Properties predicted by machine learning for materials that may not exist (not simulated directly):

With ML-r²SCAN+rVV10, we obtain for LaZnSiSb [P31c, no. 159] an elastic shear modulus of 33.8 GPa.
Calculations on Ta4SiB5 [Cmcm] with ML-r²SCAN, from the Fermi surface yield a mean intraband plasma frequency of 4.65 eV.
With ML-r²SCAN, we obtain for arsenic dissolved at low concentration in copper [P6_3/mmc, no. 194] an enthalpy of dissolution of the solute from its elemental form of 0.28 eV.
With ML-HSE06, we obtain for Ni on Al's site in AlSb [F-43m] (remark: further charges may be stable) an acceptor level (−1/0) above Ev of 0.24 eV.
With ML-r²SCAN, we obtain for Th2Cu(332) [I4/mcm, no. 140] a work function φ of 3.39 eV.
Calculations on non-crystalline 40.8In2O3–59.2SiO2 (mol%) with ML-r²SCAN+rVV10 (remark: a learned potential made the glass) yield a Young's modulus (Y) of 88 GPa.
With ML-r²SCAN, quasi-harmonic to first order, we obtain for Ca4Nd3YSc4Se16 [P1] a direction-averaged linear expansion coefficient αL(300 K) computed with the r2SCAN functional of 12.5 10⁻⁶/K.
With ML-r²SCAN+rVV10, we obtain for amorphous Al45Sr31Ti24 oxide (remark: a learned potential made the glass) a Young's modulus (Y) of 85 GPa.
Calculations on CaMg3Ti4O12 [P2/c, no. 13] with ML-r²SCAN (remark: without LO-TO splitting) yield a maximum zone-center phonon frequency (no LO-TO splitting) of 807 1/cm.
With ML-r²SCAN+rVV10 with HSE06 band edges, we obtain for R-3m RbNdS2(10-11) on R-3c IrF3(10-14) (remark: 4f levels left out) an Ev(RbNdS2) - Ev(IrF3) of -0.22 eV.
With ML-HSE06, we obtain for a Mo self-interstitial (Mo_i) in Zn3MoN4 [Pmn2_1, no. 31] (remark: further charges may be stable) an acceptor level (−1/0) above Ev of 2.79 eV.
With ML-r²SCAN with HSE06 band edges, we obtain for Lu5Si3 on In2AsP(001) (remark: this method failed a lab check) an electron barrier height of -0.23 eV.
Calculations on Lu3Ga5O12 garnet with ML-r²SCAN yield an average linear thermal expansion coefficient at room temperature of 7.4 10⁻⁶/K.
Calculations on the (10-10) surface of RbCuSe [P63/mmc] with ML-r²SCAN+rVV10 yield a surface energy γ of 0.48 J/m^2.
With ML-r²SCAN, we obtain for N and H on each other's sites in C6H14N8O10S [C2/c] (charge: 0) a close anti-site pair energy of 0.44 eV.
With an ML model of a learned potential, we obtain for non-crystalline 62MgO–16SiO2–15SrO–7Al2O3 (mol%) a ρ_mass of 3.17 g/cc.
Calculations on non-crystalline Ge39Te22S13Se26 with ML-r²SCAN+rVV10 (remark: a learned potential made the glass) yield a mass density ρm of 4.56 g/cc.
Calculations on non-crystalline Ge34As12Se54 with ML-r²SCAN+rVV10 (remark: a learned potential made the glass) yield a Young's modulus (Y) of 22.2 GPa.
Calculations on amorphous La70Ti14Se14Nb2 oxide with ML-r²SCAN+rVV10 (remark: a learned potential made the glass) yield a formation energy of -3.37 eV/atom.
With ML-r²SCAN, we obtain for CePt2Au(001) [Cmcm, no. 63] a work function φ of 4.18 eV.
Calculations on Ga on the Al site (GaAl) in ordered In0.75Al0.25P [I-42m, no. 121] (under the most favorable growth conditions for the defect) with ML-r²SCAN with HSE06 band edges (remark: further charges may be stable) yield a defect formation energy with EF halfway between the VBM and CBM of -0.01 eV.
With ML-HSE06, we obtain for Y2ZrSe5 [Pnma, no. 62] an estimated bandgap of 1.53 eV.
With ML-r²SCAN+D3, we obtain for non-crystalline Sb8Ge5S87 (remark: a learned potential made the glass) a formation energy of -0.01 eV/atom.
Calculations on migration of the B vacancy in boron phosphide [F-43m, no. 216] (ion charge: 3, path: the easiest) with ML-r²SCAN on a learned potential's paths yield a diffusion energy barrier of 3.70 eV.
Calculations on Ga(010) on a Sr-terminated SrHfO3(010) substrate with ML-r²SCAN+rVV10 (remark: this method failed a lab check) yield an ideal work of separation of 0.97 J/m^2.
Calculations on FeI2F12 [C2/m, no. 12] with ML-r²SCAN+U+rVV10 yield a B0 of 21.6 GPa.
Calculations on Ca3C16Br2 [R-3m] with ML-r²SCAN+rVV10 yield an estimated bandgap of 0.00 eV.
With ML-RPBE, we obtain for Mg3Pd3Se8(0001) [R-3m, no. 166] a RPBE Ead(OH) of 0.75 eV.
With ML-r²SCAN+U, we obtain for Pu(PO4)F [C2/m, no. 12] a mh* of 6.9 m_e.
With ML-r²SCAN, we obtain for Zr4O5N2 [Amm2, no. 38] (at 300 kelvin) an isotopically pure lattice thermal conductivity of 7.9 W/(m·K).
With ML-r²SCAN, we obtain for CaHf2N3(10-12) [P-3m1, no. 164] a work function φ of 1.70 eV.
Calculations on the Ru(10-10)/MoSSe monolayer (S side down) junction with ML-r²SCAN+rVV10 with HSE06 band edges (remark: this method failed a lab check) yield an electron barrier height of 0.71 eV.